Machine-learning estimates, not calculations

I-42d CuPN2(101) on Fm-3m CsH(100) by surrogate r2SCAN+rVV10 -> work of separation 1.56 J/m²
NiF<sub>2</sub>(100) [P4<sub>2</sub>/mnm]/CaO<sub>2</sub>(001) [I4/mmm] junction by surrogate r2SCAN+rVV10 -> work of separation 0.6 J/m²
Pm-3m LaPd3(111) on Fm-3m Co2FeAl(111) by surrogate r2SCAN+rVV10 -> work of separation 3.03 J/m²
InGaSb<sub>2</sub>(001) [P-4m2] [zincblende (100)]/Ar(111) [Fm-3m] junction by surrogate r2SCAN+rVV10 -> work of separation 0.14 J/m²
Ti(0001)/Sn-terminated Ti<sub>2</sub>SnC(0001) interface by surrogate r2SCAN+rVV10 (remark: this method has passed no lab check, and failed one on pairs that react) -> work of separation 3.6 J/m²
Pm-3n Nb3Au(100) on P63mc GaN(10-10) by surrogate r2SCAN+rVV10 (remark: this method failed a lab check: work of separation) -> work of separation 3.41 J/m²
NdSb(100) [Fm-3m]/LaNi<sub>2</sub>(111) [Fd-3m] junction by surrogate r2SCAN+rVV10 -> work of separation 1.5 J/m²
Ba<sub>3</sub>P<sub>2</sub>O<sub>8</sub>(01-15) [R-3m]/ZnS(100) [F-43m] junction by surrogate r2SCAN+rVV10 -> work of separation 0.78 J/m²
PtF<sub>4</sub>(010) [Fdd2]/LaAlO<sub>3</sub>(0001) [R-3c] junction by surrogate r2SCAN+rVV10 -> work of separation 1.16 J/m²
Ni<sub>3</sub>Ge(100) [Pm-3m]/LuNbO<sub>4</sub>(110) [C2/c] junction by surrogate r2SCAN+rVV10 (remark: this method failed a lab check: work of separation) -> work of separation 1.58 J/m²
SrSn(111) [Cmcm]/Sc<sub>2</sub>C(01-11) [P-3m1] junction by surrogate r2SCAN+rVV10 -> work of separation 1.54 J/m²
ScAs(100) [Fm-3m]/Ir<sub>2</sub>Si(001) [Pnma] junction by surrogate r2SCAN+rVV10 -> work of separation 2.44 J/m²
PbCl<sub>2</sub>(100) [Pnma]/CdSe(100) [F-43m] junction by surrogate r2SCAN+rVV10 -> work of separation 0.46 J/m²
Pd(001)/ZnAl<sub>2</sub>O<sub>4</sub>(001) interface by surrogate r2SCAN+rVV10 (remark: this method failed a lab check: a work of adhesion's change between two substrates) -> work of separation 1.2 J/m²
ScTe(10-10) [P6<sub>3</sub>/mmc]/KTbS<sub>2</sub>(0001) [R-3m] junction by surrogate r2SCAN+rVV10 (remark: this method failed a lab check: work of separation) -> work of separation 0.29 J/m²
NaErS<sub>2</sub>(10-14) [R-3m]/MgBr<sub>2</sub>(0001) [P-3m1] junction by surrogate r2SCAN+rVV10 -> work of separation 0.22 J/m²